Formula	Symmetry	System	Theory	Remark	Result
InCo$_4$As$_3$	Imm2	-	ML-r2SCAN	-	K$_0$ 141 GPa
NbLaO$_4$	C2/m	at a temperature of 300 K	ML-r2SCAN	-	κ$_L$ (isotopically pure) 3.4 W/m·K
PdNdCs$_3$Se$_8$Cl$_4$	P4/nbm	at a temperature of 300 K	ML-r2SCAN+rVV10	-	κ$_L$ (isotopically pure) 0.59 W/m·K
AgGe2SiP4	Fmm2	(010) surface	ML-r2SCAN	-	surface energy σ 0.67 J m-2
junction between In$_{0.3125}$Al$_{0.6875}$As$_{0.1875}$P$_{0.8125}$ and AlAs, coherently strained to (001)-oriented Al$_{0.4375}$Ga$_{0.5625}$P	-	-	ML-HSE06+SOC	this method failed a lab check	valence-band offset (In$_{0.3125}$Al$_{0.6875}$As$_{0.1875}$P$_{0.8125}$ minus AlAs) -0.21 eV
SnIn$_4$Te$_4$	Pa$\bar{3}$	(100) slab	ML-r2SCAN	-	surface energy σ 0.36 J m-2
monolayer α-In2Se3 (tetrahedral In down) on Al(111)	-	-	ML-r2SCAN+rVV10 with HSE06 band edges	this method failed a lab check	n-type barrier height 0.22 eV
Nb$_6$Mg$_3$La$_2$Si$_{10}$	P2$_1$/m	-	ML-r2SCAN	-	enthalpy of formation -0.56 eV/atom